Properties of F2
ML-estimated elastic constant C33: 15.0 GPa